Learned estimates of DFT results for materials that may not exist (not first-principles results)

Q: What does ML-DFT (r2SCAN) give for the (111) tetragonal PdCu6Ag surface (P4/mmm, tetragonal)?
A: The H2O adsorption energy using the regularized-restored SCAN (r²SCAN) functional is -0.4 eV.

Q: What does ML-r2SCAN+rVV10 give for rhombohedral Mn4CrS8 (R-3m, rhombohedral)?
A: The formation energy per atom is -0.9 eV/atom.

Task: estimate the ML-DFT (r2SCAN) result for tetragonal Ta8Ti9V7Mo2 (I4/mmm, tetragonal).
Answer: formation energy per atom 0.0 eV/atom

Q: What does an ML model of a dielectric-dependent hybrid with spin–orbit coupling give for SrZr0.25Sn0.75O3/Ba0.5Sr0.5Hf0.75Ti0.25O3 on Ba0.5Ca0.5Hf0.75Ge0.25O3(001) (remark: this method failed a lab check)?
A: The conduction band offset ΔEc (positive if lower in SrZr0.25Sn0.75O3) is -0.5 eV.

Q: What does ML-DFT (r2SCAN) give for Zn2AlSn2P5 (I-4)?
A: The predicted bandgap energy is 1.5 eV.

Q: What does ML-DFT (r2SCAN) give for tetragonal CaYZnRu (P4/mmm, tetragonal)?
A: The plasma energy is 4.7 eV.

Task: estimate the ML-r2SCAN with HSE06's shift result for amorphous Na29Sn55Te16 (remark: a learned potential made the glass; this method failed a lab check).
Answer: predicted Tauc optical gap 0.6 eV

Q: What does ML-r2SCAN+rVV10 with HSE06 band edges give for a Ce(111) coating on YF3(111) (β-YF3 structure)?
A: The φBn is 2.8 eV.

Q: What does an ML model of the study of adsorption in HSE06 (starting from r2SCAN's structures) give for the (01-12) trigonal Co4CuC4 surface (P-3m1, trigonal)?
A: The F adsorption energy (HSE06) is -0.6 eV.

Task: estimate the ML-r2SCAN+rVV10 and HSE06 result for orthorhombic C13H14Cl2BeN2 (Imm2, orthorhombic).
Answer: ion-clamped dielectric constant 2.9

Q: What does ML-r2SCAN+rVV10 give for amorphous Zr0.58Hf0.3La0.12O0.776N0.776 (remark: a learned potential made the glass)?
A: The Young's modulus is 139 GPa.

Task: estimate the ML-r2SCAN+rVV10 result for triclinic C13H21BrTe2O (P-1, triclinic).
Answer: electron effective mass 4 m0

Task: estimate the ML-hybrid DFT (HSE06) result for LiBi2S3Cl (P21/m).
Answer: predicted bandgap energy 1.9 eV

Q: What does ML-HSE06+D3 give for SrNa2GeS4 (P3221)?
A: The predicted bandgap energy is 3.7 eV.

Q: What does ML-hybrid DFT (HSE06) give for an O-on-Cd antisite (OCd) in monoclinic MgCd2O3 (Cc, monoclinic) (remark: further charges may be stable)?
A: The (+1/0) charge transition level above the VBM is 1.0 eV.

Task: estimate the ML-r2SCAN+rVV10 result for tetragonal Na2HgO2(001) on TiO2(100) (P42/mnm), fit 2 (remark: this method failed a lab check).
Answer: W_sep 0.3 J m-2